amorphous Te80Ta13Al4Zr3 oxide by ML-r2SCAN (remark: a learned potential made the glass) => static dielectric constant ε$_0$ 22
a-Hf$_{0.49}$Nb$_{0.32}$B$_{0.19}$O$_{0.826}$N$_{0.826}$ by ML-r2SCAN (remark: a learned potential made the glass) => static dielectric constant ε$_0$ 24
amorphous Zn56Sn30Ga14 oxide by ML-r2SCAN (remark: a learned potential made the glass) => static dielectric constant ε$_0$ 14
a-Sc$_{26}$Te$_{38}$Se$_{25}$S$_{11}$ by ML-r2SCAN (remark: a learned potential made the glass) => static dielectric constant ε$_0$ 23
amorphous Co50Si34Ti16 oxide by ML-r2SCAN (remark: a learned potential made the glass) => static dielectric constant ε$_0$ 10
a-Al$_{50}$Sb$_8$Se$_{42}$ by ML-r2SCAN (remark: a learned potential made the glass) => static dielectric constant ε$_0$ 11
amorphous 44.7SiO$_2$–37.6TiO$_2$–17.6Al$_2$O$_3$ (mol%) by ML-r2SCAN (remark: a learned potential made the glass) => static dielectric constant ε$_0$ 9
amorphous Al67Hf22Lu11 oxide by ML-r2SCAN (remark: a learned potential made the glass) => static dielectric constant ε$_0$ 11
amorphous In83Hf17 oxide by ML-r2SCAN (remark: a learned potential made the glass) => static dielectric constant ε$_0$ 17
amorphous 49.5ZnO–33HfO$_2$–9.9In$_2$O$_3$–7.7SiO$_2$ (mol%) by ML-r2SCAN (remark: a learned potential made the glass) => static dielectric constant ε$_0$ 15
amorphous 67WO$_3$–33TiO$_2$ (mol%) by ML-r2SCAN (remark: a learned potential made the glass) => static dielectric constant ε$_0$ 14
amorphous Zr66Ta14Tl12Si8 oxide by ML-r2SCAN (remark: a learned potential made the glass) => static dielectric constant ε$_0$ 21
amorphous Ge33As28Se39 by ML-r2SCAN (remark: a learned potential made the glass) => static dielectric constant ε$_0$ 15
amorphous B60Se24Ca16 oxide by ML-r2SCAN (remark: a learned potential made the glass) => static dielectric constant ε$_0$ 6.6
amorphous 58TeO$_2$–35SiO$_2$–7TiO$_2$ (mol%) by ML-r2SCAN (remark: a learned potential made the glass) => static dielectric constant ε$_0$ 13
a-Si$_{0.72}$Zr$_{0.22}$Mg$_{0.06}$O$_{0.97}$N$_{0.647}$ by ML-r2SCAN (remark: a learned potential made the glass) => static dielectric constant ε$_0$ 10